# Properties predicted by machine learning for real and hypothetical materials (not calculations)

With ML-DD-RSH-CAM, we obtain for Tm on Cd's site in Mg2Cd2Te3Se (C2) (remark: further charges may be stable; 4f levels left out) a donor level (+/0) above Ev of 2.69 eV.

Calculations on an oxygen-for-phosphorus substitution in barium strontium zinc phosphide (BaSrZnP2) (#36) with ML-HSE06 (remark: further charges may be stable) yield a donor level (+/0) above Ev of 0.93 eV.

Calculations on a selenium-for-hydrogen substitution in Cl3GeH4P (#160) with ML-HSE06 (remark: further charges may be stable) yield a donor level (+/0) above Ev of 1.28 eV.

With ML-r²SCAN with HSE06 band edges, we obtain for a native oxygen interstitial in calcium cadmium tungsten oxide (Ca2CdW3O12) (#2) (remark: further charges may be stable) a donor level (+/0) above Ev of 1.30 eV.

Calculations on Hf on Cu's site in CuHfSnO5 (P21) with ML-r²SCAN with HSE06 band edges (remark: further charges may be stable) yield a donor level (+/0) above Ev of 2.92 eV.

Calculations on a missing oxygen atom in strontium tin oxide (Sr2Sn3O8) (#14) with ML-DD-RSH-CAM (remark: further charges may be stable) yield a donor level (+/0) above Ev of 4.00 eV.

With ML-HSE06, we obtain for a native calcium interstitial in intermetallic SrCaSn (#62) (remark: further charges may be stable) a donor level (+/0) above Ev of 0.66 eV.

With ML-HSE06, we obtain for Al on Zn's site in MgZnO2 (Pmc21) (remark: further charges may be stable) a donor level (+/0) above Ev of 3.82 eV.

With ML-HSE06, we obtain for an iron-for-protactinium substitution in indium protactinium nitride (InPaN2) (#160) (remark: further charges may be stable) a donor level (+/0) above Ev of 0.01 eV.

With ML-DD-RSH-CAM, we obtain for a native antimony interstitial in AmBa2O6Sb (#148) (remark: further charges may be stable) a donor level (+/0) above Ev of 3.31 eV.

Calculations on an aluminum-for-chromium substitution in lithium chromium tantalum oxide (Li4CrTaO6) (#5) with ML-HSE06 (remark: further charges may be stable) yield a donor level (+/0) above Ev of 0.24 eV.

With ML-HSE06, we obtain for a native aluminum interstitial in defect chalcopyrite Al2HgTe4 (remark: further charges may be stable) a donor level (+/0) above Ev of 1.96 eV.